Crystal	Space group	System	Functional	Remark	Result
AlSb (110)/MoSi2 interface	-	-	ML-DFT-r2SCAN	-	interfacial energy 1.83 J/m2
(001) tetragonal CoNi6Pb surface	P4/nmm	-	ML-DFT-r2SCAN	-	surface energy 0.35 J/m2
triclinic CrSnAsO6	P1	-	ML-DFT-HSE06	-	predicted band gap 3.15 eV
rhombohedral DyBiO3	R3c	-	ML-DFT-r2SCAN	-	r2SCAN electronic dielectric constant 4.80
Fr2TlHoBr6	Fm-3m	-	ML-r2SCAN+rVV10	-	effective mass of a hole (m*h) 0.69 m_e
BL SbCl3	-	-	ML-r2SCAN+rVV10	this method failed a lab check	W_sep 0.200 J/m2
film of tetragonal ZrSiO4 (100) on hexagonal YSi2 (10-11)	-	-	ML-r2SCAN+rVV10	this method failed a lab check	ideal work of separation 1.08 J/m2
rhombohedral Ni2C	R-3m	-	ML-DFT-r2SCAN	-	plasma energy ħω_p 5.27 eV
ZnMn2GeH6	R3	at 300 K	ML-r2SCAN+U	-	lattice thermal conductivity without isotope scattering 3.03 W m⁻¹ K⁻¹
tetragonal RbCsH2Cl4	I422	-	ML-DFT-HSE06	-	predicted band gap 6.78 eV
(001) orthorhombic sodium trisulfide surface	Cmc21	-	ML-r2SCAN+rVV10	-	surface energy 0.36 J/m2
LaIrBa	P4/nmm	-	ML-DFT-r2SCAN	-	modulus of elasticity in shear 10.4 GPa
trigonal La3Sn10Te9P4	P-3m1	-	ML-r2SCAN+rVV10	-	modulus of elasticity in shear 21.7 GPa
cubic scandium fluoride	Pm-3m	Mn incorporated on the Sc sublattice (Mn_{Sc})	ML-DFT-HSE06	further charges may be stable	(-1/0) charge transition level above the VBM 4.80 eV
orthorhombic IrNiGa	Fdd2	-	ML-DFT-r2SCAN	-	room-temperature resistivity 48 μΩ-cm
(110) tetragonal scandium monosulfide surface	P4/nmm	-	ML-DFT-r2SCAN	-	E_vac − EF 2.57 eV
(01-12) rhombohedral Au3Ti4CrN8 surface	R-3m	-	ML-DFT-r2SCAN	-	surface energy 1.05 J/m2
monoclinic palladium diselenide	C2/m	-	ML-r2SCAN+rVV10	-	predicted band gap 0.00 eV
single-layer ZrSe2 contacted by Zr (10-10)	-	-	ML-r2SCAN+rVV10 with HSE06 band edges	this method failed a lab check	ΦBn 0.37 eV
film of orthorhombic Cr3C2 (001) on tetragonal AgIn5Se8 (001)	-	-	ML-r2SCAN+rVV10 with HSE06 band edges	this method failed a lab check	ΦBn 0.58 eV
triclinic CuSe6Br2	P-1	-	ML-r2SCAN and r2SCAN+rVV10	-	static dielectric constant ε0 10.1
CuMo amorphous alloy (atomic ratio Cu:Mo = 74:26)	-	-	ML-DFT-r2SCAN	a learned potential made the glass	formation energy E_f 0.26 eV/atom
amorphous Sb20Se33Te47	-	-	ML-r2SCAN+rVV10	a learned potential made the glass	formation energy E_f 0.00 eV/atom
Mg3W/a-Al2O3 stack, interfacial oxygen 4.5 nm⁻²	-	-	ML-DFT-r2SCAN	a learned potential made the glass; this method failed a lab check	EWF 3.32 eV
Nb (110) in contact with Li-terminated LiAlO2 (101)	-	-	ML-r2SCAN+rVV10 with HSE06 band edges	-	ΦBn 1.65 eV
tetragonal CaSe2	I4/mmm	-	ML-DFT-r2SCAN	without LO-TO splitting	top zone-centre optical mode 236 1/cm
β-Ga2O3–β-Y1.25Sc0.75O3 heterointerface, pseudomorphic on β-AlGaO3(010)	-	-	an ML model of a dielectric-dependent hybrid with spin–orbit coupling	this method failed a lab check	conduction band step from β-Ga2O3 to β-Sc0.75Y1.25O3 2.07 eV
a-GaSiSb (atomic ratio Ga:Si:Sb = 7:61:32)	-	-	ML-r2SCAN+D3	a learned potential made the glass	predicted bandgap energy with band tails omitted 1.42 eV
tetragonal La2MgCu4Si3	P-4m2	-	ML-DFT-r2SCAN	-	modulus of elasticity in shear 56 GPa
Pb0.5Ba0.5HfO3–KNb0.25Ta0.75O3 heterointerface, pseudomorphic on BiIn0.75Lu0.25O3(001)	-	-	an ML model of a dielectric-dependent hybrid with spin–orbit coupling	this method failed a lab check	conduction band step from Ba0.5Pb0.5HfO3 to KTa0.75Nb0.25O3 -1.55 eV
a-Si–Sr–O–N (22.7 at.% Si, 19.4 at.% Sr, 44 at.% O and 13.9 at.% N)	-	-	ML-DFT-r2SCAN	a learned potential made the glass	energy of formation -2.66 eV/atom
orthorhombic V4S5O17	Pbcn	-	ML-r2SCAN+U	-	electron effective mass 15.0 m_e